Rough figures, taken from calculations and perturbed at random.

Note that the approximate r²SCAN top of the highest hop in which the guest moves for V_Ga-mediated In_Ga diffusion in β-gallium oxide (charge state -3) (remark: The r2SCAN search in the smaller supercell gave a path whose top lies 0.4 eV above this path's highest saddle in that same cell) is 1.72 eV.
Going by approximate r²SCAN, the top of the highest hop in which the guest moves for S migration by the vacancy mechanism in GaAs (F-43m, zinc-blende, on As's site, paired with a vacancy of As, charge +2) (remark: The guest and the vacancy have formal charges of one sign, so they may repel, and be kept together only by the definition) should be about 1.91 eV.
Note on Mn migration by the vacancy mechanism in Rh (Fm-3m, fcc, on Rh's site, paired with a vacancy of Rh): top of the highest hop in which the guest moves with approximate r²SCAN is 0.88 eV.
If approximate r²SCAN is used for V_Ir-mediated Pd_Ir diffusion in fcc iridium, the resulting top of the highest hop in which the guest moves is about 2.00 eV.
When In migration by the vacancy mechanism in ZnO (P63mc, wurtzite, on Zn's site, paired with a vacancy of Zn, charge -1) is treated with approximate HSE, the top of the highest hop in which the guest moves is about 0.66 eV.
For the top of the highest hop in which the guest moves of V_B-mediated Si_B diffusion in zinc-blende boron arsenide (charge state -2), approximate HSE yields 2.0 eV.
In approximate HSE, the top of the highest hop in which the guest moves associated with V_S-mediated O_S diffusion in bulk 2H-molybdenum disulfide (charge state 0) (remark: At the highest saddle the closed shell isn't the lowest electronic state; If the spin changes on the way, to 2 unpaired electrons, the barrier in r2SCAN could be as low as 2.74 eV; If the spin changes on the way, to 2 unpaired electrons, the barrier in HSE06 could be as low as 2.54 eV) is 2.83 eV.
For reference, the approximate r²SCAN top of the highest hop in which the guest moves for V_Zn-mediated Al_Zn diffusion in zinc-blende ZnS (charge state -1) is 2.07 eV.
